Estimates for ideal, clean interfaces

AgLaOS(102) on KMgF3(100) / estimated r2SCAN+rVV10 / separation work 1 J m-2
ZrH2(101) on Nb3Ge(110) / estimated r2SCAN+rVV10 / separation work 2.8 J m-2
AgIn5Se8(001) on LaP(100) / estimated r2SCAN+rVV10 / separation work 0.8 J m-2
Hf2Si(211) on Mo2GaC(10-12) / estimated r2SCAN+rVV10 / separation work 3.6 J m-2
ZrAl3(101) on Ta2C(0001) / estimated r2SCAN+rVV10 / separation work 4 J m-2
P42/mnm RuO2(110) on P63/mmc NiSb(10-10) / estimated r2SCAN+rVV10 / separation work 1.2 J m-2
ZrMo2(110) on PdHg(110) / estimated r2SCAN+rVV10 / separation work 3.3 J m-2
Fm-3m Au(100) on P63/mmc Ti2GaN(0001) / estimated r2SCAN+rVV10 / separation work 4.5 J m-2
Pm-3m Ni3Si(111) on R-3c InF3(0001) / estimated r2SCAN+rVV10 (remark: this method failed a lab check: work of separation) / separation work 0.9 J m-2
GaAs(100) on Pb2ZrTiO6(110) [perovskite (100)] / estimated r2SCAN+rVV10 / separation work 1.3 J m-2
Ca(001) on Sr-ended SrZrO3(101) (orthorhombic perovskite structure) / estimated r2SCAN+rVV10 (remark: this method failed a lab check: a work of adhesion's change between two substrates) / ideal work of separation (W_sep) 0.6 J m-2
GaAs(100) on GeSe(001) / estimated r2SCAN+rVV10 / separation work 0.7 J m-2
Ag(111) on Al2SiO5(101) (andalusite structure) / estimated r2SCAN+rVV10 (remark: this method failed a lab check: a work of adhesion's change between two substrates) / ideal work of separation (W_sep) 0.6 J m-2
I4/mmm Mn2Au(001) on P-6m2 GaSe(0001) / estimated r2SCAN+rVV10 (remark: this method failed a lab check: work of separation) / separation work 0.9 J m-2
P63/mmc Ti2AlC(0001) on P63/mcm Zr5Ge3(10-10) / estimated r2SCAN+rVV10 / separation work 4 J m-2
Co(0001) on OsB2(110) (ruthenium diboride structure) / estimated r2SCAN+rVV10 (remark: this method has passed no lab check, and failed one on pairs that react) / ideal work of separation (W_sep) 3.9 J m-2
Ta2C(01-11) on RuAl(110) / estimated r2SCAN+rVV10 / separation work 4.4 J m-2
Fm-3m NbN(100) on Pm-3m CoGa(110) / estimated r2SCAN+rVV10 / separation work 2.3 J m-2
VB2(10-11) on Ti3AlN(110) / estimated r2SCAN+rVV10 / separation work 4.5 J m-2
NdHg(110) on cubic LaAlO3(110) / estimated r2SCAN+rVV10 (remark: this method failed a lab check: work of separation) / separation work 1.8 J m-2
CoSi(110) on Mo3B2(201) / estimated r2SCAN+rVV10 / separation work 3.9 J m-2
Sc2C(0001) on cubic ZnS(100) / estimated r2SCAN+rVV10 (remark: this method failed a lab check: work of separation) / separation work 2.3 J m-2
Nb5Te4(110) on Hf3Te2(001) / estimated r2SCAN+rVV10 / separation work 0.4 J m-2
Mo3Si(111) on PdGe(011) / estimated r2SCAN+rVV10 / separation work 3.6 J m-2
YZn(100) on Pd2B(010) / estimated r2SCAN+rVV10 / separation work 3.4 J m-2
I4/mmm NbPd3(001) on Pnma SrRuO3(010) / estimated r2SCAN+rVV10 / separation work 4.3 J m-2
TaB2(10-12) on Ge2Sb2Te5(0001) / estimated r2SCAN+rVV10 (remark: this method failed a lab check: work of separation) / separation work 1.6 J m-2
CoPt(001) on VIr3(100) / estimated r2SCAN+rVV10 / separation work 6.9 J m-2
ZnCN2(110) on LiRhO2(0001) / estimated r2SCAN+rVV10 / separation work 0.6 J m-2
Y4C5(010) on Na2Te(110) / estimated r2SCAN+rVV10 (remark: this method failed a lab check: work of separation) / separation work 0.8 J m-2
Sr(111) on MoSi2(110) (molybdenum disilicide structure) / estimated r2SCAN+rVV10 (remark: this method has passed no lab check, and failed one on pairs that react) / ideal work of separation (W_sep) 1.6 J m-2
R-3m BaSiF6(10-10) on I41/a HfGeO4(001) / estimated r2SCAN+rVV10 / separation work 0.6 J m-2